{"formula": "KNbO3/Sr0.5Pb0.5Hf0.75Sn0.25O3 heterojunction, pseudomorphic on Ba0.5Sr0.5Zr0.25Ti0.75O3(001)", "xc": "an ML model of a dielectric-dependent hybrid + spin-orbit coupling", "remark": "this method failed a lab check", "conduction band offset ΔEc (positive if lower in KNbO3) [eV]": 1.98}